Estimated by a model fitted to DFT

At the estimated HSE06 level, the C_O-Si_O pair in hexagonal La2O3 (remark: shallow levels aren't counted) shows a depth of the +2/0 level below the CBM of 2.16 eV.
According to ML-HSE06, a nearest-neighbor pair of a lithium atom at an interstitial site and manganese in place of one aluminum atom in wurtzite AlN (remark: shallow levels aren't counted) has a charge transition level (+3/+2) below the conduction band minimum of 5.6 eV.
At the ML-estimated HSE06 level, the P_Si-Cu_i pair in diamond cubic Si (remark: shallow levels aren't counted) shows a distance of the +1/0 level below the conduction band of 0.4 eV.
At the ML-predicted HSE06 level, the Ca_Hf-Cr_i complex in monoclinic HfO2 in P21/c (remark: shallow levels aren't counted) shows a E_C − ε(0/-1) of 2.35 eV.
According to ML-predicted HSE06, the O self-interstitial paired with a vanadium interstitial in baddeleyite (zirconium dioxide) (remark: shallow levels aren't counted) has a transition level below conduction band (-2/-3) of 0.07 eV.
According to ML-predicted HSE06, a nearest-neighbor pair of Sr in place of one Ga atom and C replacing an O atom in β-Ga2O3 (remark: shallow levels aren't counted) has a distance of the +1/0 level below the conduction band of 1.24 eV.
At the ML-estimated HSE06 level, the first-neighbour pair formed by the V_Al defect and Se on the O sublattice in α-Al2O3 (remark: shallow levels aren't counted) shows a distance of the +1/0 level below the conduction band of 5.99 eV.
At the ML-predicted HSE06 level, interstitial H next to interstitial Ni in 4H-SiC (remark: shallow levels aren't counted) shows a E_C − ε(+2/+1) of 3.11 eV.
According to surrogate HSE06, Cd on In's site next to Sn on Ga's site in crystalline InGaZnO4, with Ga and Zn ordered in rows (remark: shallow levels aren't counted) has an energy of the +1/0 transition below the conduction band bottom of 2.71 eV.
At the ML-estimated HSE06 level, a complex of a carbon atom at an interstitial site and interstitial potassium in diamond (C) (remark: shallow levels aren't counted) shows an energy of the 0/-1 transition below the conduction band bottom of 1.72 eV.